Machine-learning estimates, not calculations

We ran surrogate r2SCAN+rVV10 on a Ti<sub>2</sub>C(111)/Nd<sub>2</sub>O<sub>3</sub>(0001) stack (remark: this method failed a lab check: work of separation) and found that its work of separation is 2.5 J/m^2.
We ran surrogate r2SCAN+rVV10 on Pm-3m TbMg(110) on P6/mmm YCu5(10-10) and found that its work of separation is 2.4 J/m^2.
We ran surrogate r2SCAN+rVV10 on a ZrMo<sub>2</sub>(111)/LiPd(0001) stack and found that its work of separation is 4.1 J/m^2.
When a Zr(10-11)/Rb<sub>2</sub>P<sub>3</sub>(111) stack is calculated with surrogate r2SCAN+rVV10 (remark: this method failed a lab check: work of separation), the work of separation is 2 J/m^2.
We ran surrogate r2SCAN+rVV10 on a tetragonal YSi<sub>2</sub>(103)/Sr<sub>2</sub>Ge(010) stack (remark: this method failed a lab check: work of separation) and found that its work of separation is 1.3 J/m^2.
We ran surrogate r2SCAN+rVV10 on a rhombohedral InSe(0001)/NaHoS<sub>2</sub>(10-11) stack and found that its work of separation is 0.2 J/m^2.
We ran surrogate r2SCAN+rVV10 on a Gd<sub>2</sub>BiO<sub>2</sub>(001)/CaF<sub>2</sub>(111) stack (remark: this method failed a lab check: work of separation) and found that its work of separation is 0.9 J/m^2.
When a Ba<sub>3</sub>MgNb<sub>2</sub>O<sub>9</sub>(0001)/SnSb<sub>2</sub>Te<sub>4</sub>(0001) stack is calculated with surrogate r2SCAN+rVV10, the work of separation is 0.4 J/m^2.